ML-r2SCAN meta-GGA gives Na2Ac2NpS6 in C2/m a hole mass of 10.1 m_e.

ML-r2SCAN meta-GGA predicts that the (103) surface plane of Ag-Au compound Ag4Au5 in I4/mmm, No. 139 has an adsorption energy of F by r2SCAN of -0.02 eV.